RuAs<sub>2</sub> (010)/InVO<sub>4</sub> (010) heterojunction
functional: ML-r2SCAN+rVV10 with HSE06 band edges
barrier height for holes going from RuAs<sub>2</sub> to InVO<sub>4</sub>: 2.40 eV

V<sub>2</sub>O<sub>5</sub> (001)/ZnGeO<sub>3</sub> (0001) heterojunction
functional: ML-r2SCAN+rVV10 with HSE06 band edges
barrier height for holes going from V<sub>2</sub>O<sub>5</sub> to ZnGeO<sub>3</sub>: -1.73 eV

I-42d AgGaS2(101) on Pnma Sr2Ge(001)
functional: ML-r2SCAN+rVV10 with HSE06 band edges
barrier height for holes going from AgGaS<sub>2</sub> to Sr<sub>2</sub>Ge: -1.71 eV

P42/nmc ZrO2(100) on Fm-3m NaI(100)
functional: ML-r2SCAN+rVV10 with HSE06 band edges
barrier height for holes going from ZrO<sub>2</sub> to NaI: -1.62 eV

Ge (100)/cubic ZnS (110) heterojunction
functional: ML-r2SCAN+rVV10 with HSE06 band edges
barrier height for holes going from Ge to ZnS: 2.06 eV

LaOS (110)/BaSnO<sub>3</sub> (100) heterojunction, coincidence cell 3
functional: ML-r2SCAN+rVV10 with HSE06 band edges
barrier height for holes going from LaOS to BaSnO<sub>3</sub>: 2.63 eV

RuSi (100)/Ho<sub>2</sub>O<sub>2</sub>Se (0001) heterojunction
functional: ML-r2SCAN+rVV10 with HSE06 band edges
remark: 4f levels left out
barrier height for holes going from RuSi to Ho<sub>2</sub>O<sub>2</sub>Se: 0.96 eV

I-42d CuPN2(110) on I4/mcm SrS2(112)
functional: ML-r2SCAN+rVV10 with HSE06 band edges
barrier height for holes going from CuPN<sub>2</sub> to SrS<sub>2</sub>: -0.62 eV

CdAs<sub>2</sub> (100)/K<sub>2</sub>PdCl<sub>4</sub> (001) heterojunction
functional: ML-r2SCAN+rVV10 with HSE06 band edges
barrier height for holes going from CdAs<sub>2</sub> to K<sub>2</sub>PdCl<sub>4</sub>: 2.18 eV

GdScO<sub>3</sub> (100)/Ca<sub>3</sub>BiN (110) heterojunction
functional: ML-r2SCAN+rVV10 with HSE06 band edges
remark: 4f levels left out
barrier height for holes going from GdScO<sub>3</sub> to Ca<sub>3</sub>BiN: -4.61 eV

ZrMo<sub>2</sub>O<sub>8</sub> (11-1)/TlF (001) heterojunction
functional: ML-r2SCAN+rVV10 with HSE06 band edges
barrier height for holes going from ZrMo<sub>2</sub>O<sub>8</sub> to TlF: -1.65 eV

Sb<sub>2</sub>Se<sub>3</sub> (100)/cubic CdS (100) heterojunction, coincidence cell 2
functional: ML-r2SCAN+rVV10 with HSE06 band edges
barrier height for holes going from Sb<sub>2</sub>Se<sub>3</sub> to CdS: 0.25 eV

F-43m GaSb(111)A on P-1 HfZrO4(101) [baddeleyite (-101)]
functional: ML-r2SCAN+rVV10 with HSE06 band edges
barrier height for holes going from GaSb to HfZrO<sub>4</sub>: 4.06 eV

InSb (110)/Bi<sub>2</sub>GeO<sub>5</sub> (100) heterojunction
functional: ML-r2SCAN+rVV10 with HSE06 band edges
barrier height for holes going from InSb to Bi<sub>2</sub>GeO<sub>5</sub>: 2.88 eV

Im-3 CoSb3(110) on Pmc21 AlInN2(100) [wurtzite (11-20)]
functional: ML-r2SCAN+rVV10 with HSE06 band edges
barrier height for holes going from CoSb<sub>3</sub> to AlInN<sub>2</sub>: 1.69 eV

AgBr (100)/SnO<sub>2</sub> (110) heterojunction
functional: ML-r2SCAN+rVV10 with HSE06 band edges
barrier height for holes going from AgBr to SnO<sub>2</sub>: 2.31 eV

Ba<sub>2</sub>ZrO<sub>4</sub> (001)/Y<sub>3</sub>GaO<sub>6</sub> (110) heterojunction
functional: ML-r2SCAN+rVV10 with HSE06 band edges
barrier height for holes going from Ba<sub>2</sub>ZrO<sub>4</sub> to Y<sub>3</sub>GaO<sub>6</sub>: 0.57 eV

NdAlO<sub>3</sub> (01-12)/GdAlO<sub>3</sub> (001) heterojunction
functional: ML-r2SCAN+rVV10 with HSE06 band edges
remark: 4f levels left out
barrier height for holes going from NdAlO<sub>3</sub> to GdAlO<sub>3</sub>: 0.84 eV

HfS<sub>2</sub> (0001)/trigonal SiO<sub>2</sub> (10-10) heterojunction
functional: ML-r2SCAN+rVV10 with HSE06 band edges
barrier height for holes going from HfS<sub>2</sub> to SiO<sub>2</sub>: 3.16 eV

Y<sub>2</sub>O<sub>3</sub> (110)/Ca<sub>2</sub>Si (001) heterojunction
functional: ML-r2SCAN+rVV10 with HSE06 band edges
barrier height for holes going from Y<sub>2</sub>O<sub>3</sub> to Ca<sub>2</sub>Si: -4.60 eV

RbSmSe<sub>2</sub> (0001)/CuInSe<sub>2</sub> (101) heterojunction
functional: ML-r2SCAN+rVV10 with HSE06 band edges
remark: 4f levels left out
barrier height for holes going from RbSmSe<sub>2</sub> to CuInSe<sub>2</sub>: 0.82 eV

RbNdSe<sub>2</sub> (0001)/hexagonal Si<sub>3</sub>N<sub>4</sub> (0001) heterojunction
functional: ML-r2SCAN+rVV10 with HSE06 band edges
remark: 4f levels left out
barrier height for holes going from RbNdSe<sub>2</sub> to Si<sub>3</sub>N<sub>4</sub>: 2.29 eV

AgCuS (010)/BaZrO<sub>3</sub> (110) heterojunction
functional: ML-r2SCAN+rVV10 with HSE06 band edges
barrier height for holes going from AgCuS to BaZrO<sub>3</sub>: 2.31 eV

NbFeSb (110)/monoclinic HfZrO<sub>4</sub> (001) [ferroelectric hafnia (100)] heterojunction
functional: ML-r2SCAN+rVV10 with HSE06 band edges
barrier height for holes going from NbFeSb to HfZrO<sub>4</sub>: 3.56 eV